* Rb6PdTa4F28 (P-1, no. 2): ML-DFT-HSE06 predicted band gap 4.36 eV
* SiNH4Br (Pbca, no. 61): ML-HSEsol predicted band gap 5.35 eV